| Compound | Symmetry | Case | Functional | Remark | Result |
|---|---|---|---|---|---|
| PtCuGe2 | Fm-3m | neutral Cu vacancy, Cu-rich | ML-r2SCAN meta-GGA | - | defect formation energy -0.37 eV |
| Ca2Si(001) with a rock-salt NbN(100) overlayer | - | - | ML-r2SCAN+rVV10 with HSE06 band edges | this method failed a lab check | electron barrier 0.57 eV |
| CrYHf glass (atomic ratio Cr:Y:Hf = 83:11:6) | - | - | ML-r2SCAN meta-GGA | a learned potential made the glass | density 6.65 g/cm³ |
| tetragonal NiPd4O5 | P4_2/m, no. 84 | Cl(O) center | ML-r2SCAN with HSE06 band edges | further charges may be stable | transition level above valence band (+1/0) 1.50 eV |
| orthorhombic Hf2Sn(010) surface | Cmmm, no. 65 | - | ML-RPBE | - | adsorption energy of H by RPBE -0.18 eV |
| orthorhombic Na2Li2Sc6Mg2Sb4S13(001) surface | I222, no. 23 | - | ML-r2SCAN meta-GGA | - | ionization energy 4.25 eV |
| cubic Ti3MnAl2C | Fd-3m, no. 227 | - | ML-DFT (PBEsol) | - | estimated band gap 0.00 eV |
| monoclinic Ag2CdSiS2Se2(100) surface | C2, no. 5 | - | ML-r2SCAN meta-GGA | - | adsorption energy of S by r2SCAN 1.00 eV |
| ZrTa glass (atomic ratio Zr:Ta = 69:31) | - | - | ML-r2SCAN meta-GGA | a learned potential made the glass | formation energy 0.18 eV/atom |
| monoclinic CaYGa12Pt6 | Cm, no. 8 | - | ML-r2SCAN meta-GGA | - | estimated band gap 0.00 eV |
| rhombohedral Gd3MgCr2O8 | R-3m, no. 166 | single Gd ↔ Cr site swap, charge: 0 | ML-r2SCAN+U | - | energy to exchange two nearby atoms 2.47 eV |
| InxGa1−xAs (x = 0.4375)/In0.1875Al0.8125As0.75Sb0.25 heterojunction, coherently strained to (001)-oriented InP | - | - | ML-HSE06 + spin-orbit coupling | this method failed a lab check | hole barrier from the first layer into the second 0.14 eV |
| monoclinic PtN2S2 | C2/m, no. 12 | H(i) center | ML-HSE06 hybrid DFT | further charges may be stable | transition level above valence band (0/-1) 2.13 eV |
| ML MoSSe (Se side down) contacted by WSi2(110) | - | - | ML-r2SCAN+rVV10 | - | unrelaxed work of separation 0.83 J/m² |
| SiO2(100) [P4_12_12] with a PrCd(100) overlayer | - | - | ML-r2SCAN+rVV10 with HSE06 band edges | this method failed a lab check; 4f levels left out | electron barrier 2.13 eV |
| monoclinic TlCr3Se5 | C2/m, no. 12 | at 300 K | ML-r2SCAN meta-GGA | - | isotopically pure lattice thermal conductivity 1.69 W/(m K) |
| amorphous Si–Sb–Te (34 at.% Si, 29 at.% Sb and 37 at.% Te) | - | - | ML-r2SCAN+D3 | a learned potential made the glass | estimated gap without tail states 1.09 eV |
| triclinic NiZn2Ti3(PO4)6 | P1, no. 1 | - | ML-r2SCAN+U | - | mean electron mass 29 m_e |
| Zn in Ag at 900 K | - | - | ML-r2SCAN meta-GGA | - | free energy of segregation to grain boundaries -0.15 eV |
| triclinic B3NbS7 | P-1, no. 2 | - | ML-HSE06 hybrid DFT | without LO-TO splitting | top optical phonon 963 cm-1 |
| tetragonal Ba2IrPt3Sn4 | P-4m2, no. 115 | - | ML-r2SCAN meta-GGA | - | energy of formation -0.76 eV/atom |
| BaSnGe glass (atomic ratio Ba:Sn:Ge = 80:7:13) | - | - | ML-r2SCAN+rVV10 | a learned potential made the glass | formation energy -0.32 eV/atom |
| Ba3Si5 | Cmcm | neutral Ba vacancy, Ba-rich | ML-r2SCAN meta-GGA | - | defect formation energy 2.41 eV |
| trigonal Cs2NaGdHF5 | P3m1, no. 156 | at 300 K | ML-r2SCAN meta-GGA | - | isotopically pure lattice thermal conductivity 1.27 W/(m K) |
| tetragonal Ca4Sc2Sb3P6Pd9 | I-4, no. 82 | - | ML-r2SCAN meta-GGA | - | plasma frequency 2.53 eV |
| OsO2/Ge(111) metal-semiconductor junction | - | - | ML-r2SCAN meta-GGA | - | interface energy -1.53 J/m² |
| orthorhombic NiRhO2 | Pmm2, no. 25 | - | ML-r2SCAN+U | - | bulk modulus 189 GPa |
| cubic nickel monoaluminide (NiAl) | Pm-3m, no. 221 | V(Ni)^0 center, Ni-rich | ML-r2SCAN meta-GGA | - | defect formation energy 1.08 eV |
| Zn2Fe3O8 | Cmc21 | - | ML-r2SCAN+U | without LO-TO splitting | top optical phonon 701 cm-1 |
| amorphous P6Se60S34 | - | - | ML-r2SCAN+rVV10 | a learned potential made the glass | Young's modulus 10.7 GPa |
| InP(110)/CuInS2(101) heterojunction | - | - | ML-r2SCAN+rVV10 with HSE06 band edges | - | valence offset (film less substrate) -0.07 eV |
| Hf | P63/mmc | dilute Sb solute | ML-r2SCAN meta-GGA | - | heat of solution from its element -0.86 eV |